Estimates, from a fitted model

compound | ML-estimated Debye temperature [K]
Ti₃Al₀.₁₅Ga₀.₈₅, 436
Eu₂Al, 177
Al₂Rh, 467
Zr(WS₄)₂, 210
Na₂CuNbTe₄, 132
MgAl₃Ga₃Co₂, 417
CaMnSi₃, 469
In₃RhS, 221
Cr₁.₉₅Fe₀.₀₅GeC, 479
Fe₂MoSb₁₂, 272
Ti₃Al₀.₁₉Si₀.₈₁, 468
Rb(FeS)2, 253
ZrTaTi, 183
LaNiCN, 390
Ca₃Dy₂Ge₃O₁₂, 461
LiCu₃Pd₄O₁₂ [Im3̄], 428